These calculated values have been blurred a little, so none is exact

We ran approximate HSE06 on O on Se's site next to Re on W's site in 2H-WSe2 in P63/mmc (remark: the donor level of Re_W is probably too deep) and found that its binding energy (positive if they attract) (O_Se(0) + Re_W(+1) → O_Se–Re_W(+1)) is -0.32 eV.

When F on C's site next to vanadium (V, which isn't a vacancy) on Si's site in 4H-SiC in P63mc is calculated with approximate HSE06, the transition level above valence band (+3/+2) is 0.54 eV.

When C on Si's site next to a vacancy of N in beta-Si3N4 in P63/m is calculated with approximate HSE06 (remark: C_Si–v_N(-3) can rearrange into a lower defect; C_Si–v_N can rearrange into a lower defect), the binding energy (positive if they attract) (C_Si(-2) + v_N(-1) → C_Si–v_N(-3)) is 1.7 eV.

When Al on B's site next to C on N's site in h-BN in P63/mmc is calculated with approximate HSE06, the transition level above valence band (0/-1) is 2.8 eV.

We ran approximate HSE06 on N replacing O neighboring Sc replacing Hf in HfO2 in Pca21, #29 and found that its transition level above valence band (+2/+1) is 1.55 eV.

When a substitutional Al dopant neighboring a substitutional Pt dopant in Si is calculated with approximate HSE06, the binding energy (positive if they attract) (Al_Si(-1) + Pt_Si(+2) → Al_Si–Pt_Si(+1)) is 1.2 eV.

We ran approximate HSE06 on F replacing O neighboring a Si vacancy in quartz (SiO2) in P3221, #154 and found that its binding energy (positive if they attract) (Fermi level at the valence band's top) is 3.03 eV.

When Au interstitial migration in anatase TiO2 (q = +3) is calculated with approximate r2SCAN, the migration barrier (in all three dimensions) is 1.28 eV.

When B replacing Ga neighboring an interstitial Be atom in GaN is calculated with approximate HSE06, the binding energy (positive if they attract) (B_Ga(0) + Be_i(+2) + 2 e⁻ → B_Ga–Be_i(0)) is 1.84 eV.

We ran approximate HSE06 on La replacing Zr neighboring Nb replacing Zr in baddeleyite (ZrO2) and found that its binding energy (positive if they attract) (between neutral defects) is 2.88 eV.

When Be on B's site next to a vacancy of B in cubic BAs in F-43m is calculated with approximate HSE06, the transition level above valence band (-1/-2) is 0.55 eV.

We ran approximate HSE06 on C replacing O neighboring Zr replacing Ga in β-Ga2O3 in C2/m, #12 and found that its transition level above valence band (+1/-1) is 3.09 eV.

We ran approximate r2SCAN on migration of the Pt(Rh)–V(Rh) pair in Rh and found that its migration barrier (in all three dimensions) is 1.89 eV.

We ran approximate HSE06 on C replacing S neighboring a Mo vacancy in molybdenite (MoS2) in P63/mmc, #194 (remark: C_S–v_Mo(-2) can rearrange into a lower defect; C_S–v_Mo can rearrange into a lower defect; v_Mo(-3) may not be converged) and found that its binding energy (positive if they attract) (Fermi level at the conduction band's bottom) is 0.52 eV.

When C replacing O neighboring an O vacancy in HfZrO4 in Pc, #7 (long-range-ordered alloy) is calculated with approximate HSE06, the binding energy (positive if they attract) (between neutral defects) is 2.86 eV.

When Ca replacing Al neighboring Si replacing Al in AlN is calculated with approximate HSE06, the binding energy (positive if they attract) (Ca_Al(-1) + Si_Al(+1) → Ca_Al–Si_Al(0)) is 0.59 eV.

We ran approximate HSE06 on B replacing Ga neighboring an interstitial H atom in GaAs and found that its transition level below conduction band (+1/0) is 0.78 eV.

We ran approximate r2SCAN on Na migration by the vacancy mechanism in ZnS in F-43m (zinc-blende, on Zn's site, paired with a vacancy of Zn, charge -3) (remark: The guest and the vacancy have formal charges of one sign, so they may repel, and be kept together only by the definition; In r2SCAN a form with the empty site further from the guest, or the host further rearranged, lies up to 0.3 eV below the lowest compact form; The r2SCAN search in 216 sites also met a path whose top is at only about 0.9 eV) and found that its migration barrier (in all three dimensions) is 1.5 eV.

When As replacing Si neighboring a Si vacancy in zinc-blende SiGe (long-range-ordered alloy) is calculated with approximate HSE06 (remark: As_Si–v_Si(-1) can rearrange into a lower defect), the binding energy (positive if they attract) (As_Si(+1) + v_Si(-2) → As_Si–v_Si(-1)) is 0.62 eV.

When N on O's site next to Y on Ge's site in alpha-quartz GeO2 in P3121 is calculated with approximate HSE06 (remark: N_O–Y_Ge can rearrange into a lower defect; Y_Ge can rearrange into a lower defect), the binding energy (positive if they attract) (between neutral defects) is 1.59 eV.

When Sc replacing Mg neighboring Ti replacing Mg in MgO is calculated with approximate HSE06, the binding energy (positive if they attract) (Sc_Mg(+1) + Ti_Mg(+2) → Sc_Mg–Ti_Mg(+3)) is -0.56 eV.

When interstitial F in CaF2 in Fm-3m, #225 is calculated with approximate HSE06 (remark: the host may rearrange around F_i(+1)), the transition level above valence band (+1/0) is 0.38 eV.

When F replacing O neighboring Zr replacing Al in corundum (Al2O3) is calculated with approximate HSE06, the binding energy (positive if they attract) (F_O(+1) + Zr_Al(+1) → F_O–Zr_Al(+2)) is -0.65 eV.

We ran approximate HSE06 on Se replacing P neighboring an In vacancy in InP (remark: Se_P–v_In can rearrange into a lower defect; v_In can rearrange into a lower defect) and found that its binding energy (positive if they attract) (Se_P(+1) + v_In(-3) → Se_P–v_In(-2)) is 1.58 eV.

When As on Ge's site next to a vacancy of Ge in diamond-cubic Ge in Fd-3m is calculated with approximate HSE06, the binding energy (positive if they attract) (As_Ge(+1) + v_Ge(-4) → As_Ge–v_Ge(-3)) is 1.3 eV.

When In replacing Sn neighboring Sb replacing Sn in rutile SnO2 is calculated with approximate HSE06, the binding energy (positive if they attract) (Fermi level at the valence band's top) is 0.11 eV.

When migration of the Co(Ir)–V(Ir) pair in Ir is calculated with approximate r2SCAN, the migration barrier (in all three dimensions) is 2.35 eV.

When W on In's site next to interstitial O in bixbyite In2O3 in Ia-3 is calculated with approximate HSE06, the binding energy (positive if they attract) (between neutral defects) is 3.18 eV.

When Cl on S's site next to N on S's site in 2H-WS2 in P63/mmc is calculated with approximate HSE06 (remark: at or just beyond a band edge in HSE06), the transition level above valence band (0/-1) is 1.4 eV.

When migration of the S(O)–V(O) pair in zircon-type HfSiO4 (q = 0) is calculated with approximate HSE06 (remark: At the highest saddle the closed shell isn't the lowest electronic state), the migration barrier (in all three dimensions) is 4.35 eV.

When a substitutional Si dopant neighboring a substitutional Sn dopant in cubic diamond (C) is calculated with approximate HSE06 (remark: Si_C–Sn_C(-2) may not be converged), the binding energy (positive if they attract) (Si_C(0) + Sn_C(0) + 2 e⁻ → Si_C–Sn_C(-2)) is -1.86 eV.

When Hf replacing La neighboring an O vacancy in hexagonal La2O3 in P-3m1, #164 is calculated with approximate HSE06, the transition level above valence band (-2/-3) is 5.18 eV.